Machine-learning estimates, not calculations

1. anatase (TiO2), pair made of a Be-on-Ti substitution and a Si-on-Ti substitution: ML-predicted HSE06 complex binding energy (positive if bound) for Be_{Ti}^-2 + Si_{Ti}^0 -> (Be_{Ti}-Si_{Ti})^-2 0.29 eV